Estimates, from a fitted model

# ML-estimated T_m [K]; ML-estimated bulk modulus [GPa]; ML-estimated formation enthalpy [eV per atom]; ML-estimated Debye temperature [kelvin]; ML-estimated heat conductivity [W/m·K]
Pb0.06Ba1.664H2.447Cl | 1055 29.4 -1.3 230 1.68
C2H5O | 206 8.4 -0.33 300 3.35
Na6YAl3Se6S3 | 1137 30.7 -1.5 240 0.92
NaSiNO (R3m, #160) | 1599 96 -2.0 670 7.1
SrS2In5 | 907 41.9 -0.67 180 7.5
CuI2 | 649 17.6 -0.23 130 1.48
K3PrBr6 | 914 14.1 -2.1 150 0.67
Cs8GeS6 | 975 16.9 -1.3 130 0.489
AsI5 | 385 9.0 -0.06 100 0.64
K2MgGe5O12 (Ia-3d) | 1424 90 -2.2 460 2.59
Ba2CSe2O8 | 1121 43.3 -2.0 270 1.48
LiCNF | 497 23.0 -1.3 380 2.79
Bi2Fe3Se2 (C2/m, #12) | 962 46.8 -0.18 170 1.56
CsSb2F11 | 548 13.0 -2.6 180 1.45
HfC0.9306Al0.0094 | 4089 243 -1.1 570 36.3
AgClI2 | 464 15.9 -0.30 110 0.415
Ca0.61Sr0.39F2 | 1549 75 -4.2 440 4.09
O7I2 | 465 28.2 -0.14 270 5.6
AgPO2 | 846 41.2 -1.5 260 1.28
Mg2.31IrGa0.69 | 1219 93 -0.41 290 20.4
Ba0.3Cu0.7F2 | 1123 51 -2.6 300 1.42
KSm(NH2)4 | 689 26.0 -0.51 330 1.99
KPbF3 | 883 33.3 -2.6 210 1.10
BaSr5Te6 | 1944 36.2 -2.0 200 2.94